These calculated values have been blurred a little, so none is exact

| formula | symmetry | case | functional | remark | result |
|---|---|---|---|---|---|
| CuAu-I ordered InGaAs2 | P-4m2 | C on As's site next to Zn on Ga's site, an ordered alloy | approximate DFT-HSE06 | - | binding energy (positive if they attract) (C_As(-1) + Zn_Ga(-1) → C_As–Zn_Ga(-2)) -0.35 eV |
| 4H-SiC | P63mc | interstitial N | approximate DFT-HSE06 | N_i can rearrange into a lower defect | transition level above valence band (+1/0) 1.19 eV |
| diamond-cubic germanium | Fd$\bar{3}$m | defect pair of a substitutional As atom and a substitutional Ga atom (AsGe–GaGe) | approximate DFT-HSE06 | - | binding energy (positive if they attract) (between neutral defects) 1.26 eV |
| wurtzite gallium(III) nitride | P6$_{3}$mc | diffusion of interstitial H, q=+1 | approximate DFT-r2SCAN | - | migration barrier (within the (0 0 1) plane) 0.75 eV |
| w-aluminum nitride | - | defect pair of Ge incorporated on the Al sublattice and a N self-interstitial ($\mathrm{Ge_{Al}}$–$\mathrm{N_{i}}$) | approximate DFT-HSE06 | the host may rearrange around Ge_Al–N_i(-4); Ge_Al–N_i(-4) may not be converged | transition level above valence band (-2/-4) 5.48 eV |
| wurtzite ZnO | P63mc | S on O's site next to S on O's site | approximate DFT-HSE06 | the host may rearrange around S_O(+2) | binding energy (positive if they attract) (S_O(0) + S_O(+2) → S_O–S_O(+2)) 1.15 eV |
| zinc-blende indium(III) phosphide | - | defect pair of Cd incorporated on the In sublattice and P on the In site (CdIn–PIn) | approximate DFT-HSE06 | - | transition level above valence band (+1/0) 0.99 eV |
| zinc-blende ZnSe | - | defect pair of Li incorporated on the Zn sublattice and a Se vacancy (LiZn–VSe) | approximate DFT-HSE06 | - | transition level below conduction band (+1/-1) 0.24 eV |
| ordered Hf$_{0.5}$Zr$_{0.5}$O$_{2}$ | Pc | defect pair of Al incorporated on the Zr sublattice and Ti incorporated on the Hf sublattice (AlZr–TiHf), an ordered alloy | approximate DFT-HSE06 | the host may rearrange around Al_Zr–Ti_Hf(+1) | transition level above valence band (+1/0) 0.5 eV |
| molybdenite (molybdenum disulphide) | P6$_{3}$/mmc | defect pair of C incorporated on the S sublattice and Re incorporated on the Mo sublattice (CS–ReMo) | approximate DFT-HSE06 | the donor level of Re_Mo is probably too deep | binding energy (positive if they attract) (C_S(0) + Re_Mo(+1) → C_S–Re_Mo(+1)) 0.7 eV |
| zinc-blende Si$_{0.5}$Ge$_{0.5}$ | F$\bar{4}$3m | defect pair of a Si vacancy and an O interstitial defect ($\mathrm{V_{Si}}$–$\mathrm{O_{i}}$), an ordered alloy | approximate DFT-HSE06 | v_Si–O_i(-1) can rearrange into a lower defect | binding energy (positive if they attract) (Fermi level at mid-gap) 1.23 eV |
| zinc-blende gallium(III) arsenide | F$\bar{4}$3m | defect pair of Ga on the As site and Se incorporated on the As sublattice (GaAs–SeAs) | approximate DFT-HSE06 | - | binding energy (positive if they attract) (between neutral defects) 0.88 eV |
| sinoite (disilicon dinitride oxide) | - | defect pair of N on the O site and a H interstitial defect ($\mathrm{N_{O}}$–$\mathrm{H_{i}}$) | approximate DFT-HSE06 | - | transition level above valence band (0/-2) 5 eV |
| zinc-blende aluminum arsenide | F$\bar{4}$3m | diffusion of interstitial Be, q=+2 | approximate DFT-r2SCAN | - | migration barrier (in all three dimensions) 1.13 eV |
| carbon | Fd$\bar{3}$m | defect pair of a substitutional As atom and a substitutional Si atom (AsC–SiC) | approximate DFT-HSE06 | - | binding energy (positive if they attract) (Fermi level at the valence band's top) -1.89 eV |
| anatase titania | I4$_{1}$/amd | diffusion of interstitial F, q=-1 | approximate DFT-r2SCAN | - | migration barrier (in all three dimensions) 0.26 eV |
| α-quartz silicon dioxide | - | defect pair of Ga incorporated on the Si sublattice and Ge incorporated on the Si sublattice (GaSi–GeSi) | approximate DFT-HSE06 | - | binding energy (positive if they attract) (Fermi level at the conduction band's bottom) -1.08 eV |
| bixbyite indium(III) oxide | Ia$\bar{3}$ | defect pair of Si incorporated on the In sublattice and an In vacancy (SiIn–VIn) | approximate DFT-HSE06 | the host may rearrange around Si_In–v_In(+1) | transition level above valence band (+1/-2) 1.83 eV |
| corundum (aluminum oxide) | - | defect pair of C incorporated on the O sublattice and Hf incorporated on the Al sublattice (CO–HfAl) | approximate DFT-HSE06 | - | transition level above valence band (0/-1) 4.53 eV |
| beta-gallium(III) oxide | C2/m | defect pair of Al incorporated on the Ga sublattice and Al incorporated on the Ga sublattice (AlGa–AlGa) | approximate DFT-HSE06 | - | binding energy (positive if they attract) (Fermi level at the conduction band's bottom) 0.29 eV |
| cubic Sc2O3 | Ia-3 | Si on Sc's site next to Zr on Sc's site | approximate DFT-HSE06 | - | transition level above valence band (+1/0) 4.93 eV |
| IGZO | P2/m | defect pair of Hf incorporated on the In sublattice and a Zn vacancy (HfIn–VZn), an ordered alloy | approximate DFT-HSE06 | the host may rearrange around Hf_In–v_Zn(+2); a lower state of Hf_In–v_Zn(+2) may be missing; the host may rearrange around Hf_In–v_Zn(+1) | transition level above valence band (+2/+1) 0.78 eV |
| h-boron nitride | - | defect pair of O incorporated on the N sublattice and O incorporated on the N sublattice (ON–ON) | approximate DFT-HSE06 | - | transition level above valence band (+2/+1) 2.76 eV |
| monoclinic HfO2 | P21/c | S on O's site next to Si on Hf's site | approximate DFT-HSE06 | S_O–Si_Hf(+4) has rearranged away from the named sites; a level of S_O–Si_Hf may be missing | binding energy (positive if they attract) (S_O(+4) + Si_Hf(0) → S_O–Si_Hf(+4)) 4.2 eV |